Within ML-DD-RSH-CAM, a vacant O site in Al1 O3 Si1 in P3̄1m, No. 162 (remark: further charges may be stable) is found to have a (1+/0) thermodynamic transition level above the valence band edge of 3.54 eV.